Predictions of a model fitted to DFT for materials that may not exist (not calculations)

We ran ML-r²SCAN on La and Bi on each other's sites in Sr7La24MgBi32 [Imma] (charge: 0) and found that its energy cost of swapping two nearby atoms is 2.53 eV.
When orthorhombic V4GaSnC2 [Pmmn] is calculated with ML-r²SCAN, the compression modulus is 165 GPa.
When monoclinic Sm3SiS6Cl [P21] is calculated with ML-r²SCAN, the effective mass of holes is 1.95 m_0.
We ran ML-r²SCAN on orthorhombic Mg2MnB6 [Pbam] and found that its formation energy from the elements is -0.25 eV per atom.
We ran ML-r²SCAN on a (211)-oriented surface of cubic La2Pd2Zn15 [Fm-3m] and found that its vacuum work function is 3.76 eV.
We ran ML-HSE06 + spin-orbit coupling on the interface of Al0.375Ga0.625As0.9375P0.0625 with Al0.5625Ga0.4375As0.75P0.25, (001) orientation, at the in-plane lattice constant of GaAs (remark: this method failed a lab check) and found that its barrier height for electrons going from Al0.375Ga0.625As0.9375P0.0625 to Al0.5625Ga0.4375As0.75P0.25 is -0.13 eV.
When VH2 on diamond(110) is calculated with ML-r²SCAN, the interfacial energy is 3.34 J/m².
When triclinic P12H8MnN10 [P-1] is calculated with ML-r2SCAN+rVV10 (remark: without LO-TO splitting), the highest-frequency Γ mode without LO–TO splitting is 3025 1/cm.
We ran ML-r²SCAN on a (101)-oriented surface of tetragonal GdCo2Au2 [I4/mmm] and found that its vacuum work function is 3.75 eV.
We ran ML-r²SCAN on orthorhombic FePt3Cu2 [Cmmm] and found that its Drude plasma energy ħΩ_p is 5.18 eV.
We ran ML-r2SCAN+rVV10 on amorphous C73Ta27 at 1.646 g/cm³ (remark: a learned potential made the glass) and found that its ΔE_form is 0.19 eV per atom.
We ran ML-DD-RSH-CAM on a silver monovacancy in monoclinic AgAlSSe [Cc] (remark: further charges may be stable) and found that its acceptor level (0/-) above E_v is 0.30 eV.
We ran ML-r2SCAN+rVV10 with HSE06 band edges on a Fe(110)/Sr-terminated orthorhombic perovskite-structured SrHfO3(010) stack and found that its n-SBH is 1.94 eV.
We ran ML-GGA-PBEsol on tetragonal ThCo2Zn [P4/mmm] and found that its modulus of rigidity is 45.5 GPa.
When monoclinic Sc2AlCrS6 [P21] is calculated with ML-HSE06, on the structure from r2SCAN+rVV10, the HSE06 electronic dielectric constant is 7.22.
We ran ML-r2SCAN+D3 on melt-quenched amorphous Mg10Te28Se62 (at.%) (remark: a learned potential made the glass) and found that its estimated band gap E_g excluding band-tail states is 1.20 eV.
We ran ML-r²SCAN on monoclinic SrTa2Si4O14 [Cm] and found that its high-frequency dielectric constant ε_∞ (r2SCAN) is 3.04.
When triclinic C26H20Eu2N4O18 [P-1] is calculated with ML-r2SCAN+rVV10, the CBM effective mass is 30 m_0.
We ran ML-HSE06 + spin-orbit coupling on In0.8125Ga0.1875As0.5P0.5/Cd0.4375Mg0.5625S0.0625Se0.9375 on InP(001) (remark: this method failed a lab check) and found that its barrier height for holes going from In0.8125Ga0.1875As0.5P0.5 to Cd0.4375Mg0.5625S0.0625Se0.9375 is 1.10 eV.
When monoclinic Ba2SnAs [P21/m] is calculated with ML-r²SCAN, the formation energy from the elements is -1.05 eV per atom.
When triclinic Na3Li9Si4Se16 [P-1] is calculated with ML-HSE, the optical permittivity ε_opt is 4.74.
We ran ML-r2SCAN+rVV10 on triclinic C12H17N3O3 [P-1] and found that its formation energy from the elements is -0.24 eV per atom.
When the (11-20) surface of WSi2P4 [R3m] is calculated with ML-r²SCAN, the E_surf is 1.70 J/m².
When monoclinic CsLiP2O6 [P21/c] is calculated with ML-HSE, the formation energy from the elements is -2.37 eV per atom.
When P63/mmc Mg(0001) on I-42d AgGaTe2(110) is calculated with ML-r2SCAN+rVV10 (remark: this method failed a lab check), the work of separation (WoS) is 0.79 J/m².
When an Ir(111)/MoN-terminated δ-MoN-structured MoN(11−20) stack is calculated with ML-r2SCAN+rVV10 (remark: this method failed a lab check), the interfacial cleavage energy is 4.17 J/m².
We ran ML-r2SCAN+rVV10 on melt-quenched amorphous Sb40As30Se30 (remark: a learned potential made the glass) and found that its modulus of elasticity in tension is 25.7 GPa.
We ran ML-r²SCAN on a (001)-oriented surface of orthorhombic Ir4As3 [Pnma] and found that its vacuum work function is 4.98 eV.
We ran ML-r2SCAN+rVV10 on Ba5SiSb2 [Pnma] (at 300 K) and found that its lattice thermal conductivity without isotope scattering is 0.79 W m⁻¹ K⁻¹.
When Zr6FeSn2 [P-62m] is calculated with ML-r2SCAN+rVV10, the compression modulus is 110 GPa.
We ran ML-r²SCAN on Ca2Pd4Sn3 [Cmce] and found that its modulus of rigidity is 26.3 GPa.
When hexagonal Cs2K4V3F12 [P63] (for T = 300 K) is calculated with ML-r2SCAN+U, the lattice thermal conductivity without isotope scattering is 0.91 W m⁻¹ K⁻¹.